Properties predicted by machine learning for possibly hypothetical materials (not calculations).

* LiReO2F4 (2L): ML-r2SCAN+rVV10 (remark: this method failed a lab check) work of separation 0.296 J/m²
* glassy SiO2–Y2O3 (96.4 mol% SiO2, 3.6 mol% Y2O3): ML-r²SCAN (remark: a learned potential made the glass) formation energy -2.97 eV/atom
* Ca2TiWO6 (#2): ML-r2SCAN+U estimated band gap 0.84 eV
* Sr0.5Ca0.5Zr0.75Ti0.25O3/Ba0.5Pb0.5ZrO3 heterojunction, (001) orientation, at the in-plane lattice constant of NdScO3: an ML model of a dielectric-dependent hybrid + SOC (remark: this method failed a lab check) hole barrier from the first layer into the second -0.92 eV
* Ag with Mn in solid solution (500 K): ML-r²SCAN free energy of segregation to grain boundaries -0.01 eV
* Cu(111) contact to ML WSSe (Se side down): ML-r2SCAN+rVV10 unrelaxed work of separation 0.73 J/m²
* amorphous Ti43La23Si23Y11 oxide: an ML model of a learned potential density 4.56 g/cm³
* SrMg2Bi2(0001) (P-3m1) grown on Ag3Sn(001) (Pmmn): ML-r2SCAN+rVV10 (remark: this method failed a lab check) work of separation 1.08 J/m²